Estimates, from a fitted model

ML-estimated band-gap energy [eV]
Zn8Sn4Se15 | 1.78
Rb2Co3(P2O7)2 | 3.96
Ti0.79Hf0.21O2 | 3.23
Sb2S1.61Se1.39 | 1.40
Mg0.6Mn0.4SiN2 | 4.00
Yb6Dy3AlFe3S18 | 1.23
CsSmSnSe4 | 1.97
K3Bi0.25Tl0.75Se3 | 1.46
Nd0.4Eu0.6ScO3 | 3.37
Li2Cd3SiAs4 | 1.09
Ho0.25Y0.75Al3Pb2O8 | 4.23
Ga0.6In0.4Te | 0.68
Ca0.95Cd0.05I2 | 5.64
TiSnCu3B2O10 | 2.41
AlSb0.23As0.77 | 1.75
Ba3SrMg8P8 | 1.88
CaO2 (I4/mmm) | 5.14
BaSb2P2O11 | 4.08
FeBiSe2.22S0.78O9 | 2.42
TlCu2RhS6 | 1.01
Cs2Ho2Ga2Ge2S11 | 3.16
Tl2BaMn(PO4)2 | 3.48
Gd2Ti1.5Hf0.5S2O5 | 1.89
Si0.25Sn0.75O2 (P42/mnm) | 4.23
SrZnGeSe4 | 2.45
BiS0.14Se0.86I | 1.31
CdO0.85F0.15 | 2.70
CsRbO | 1.96
EuCuSbSe3 | 1.25
Hg3Se8Sn2Tl2 | 1.48
Y0.9Sc0.1N | 1.63
ZnGeSe4Ag2 | 1.61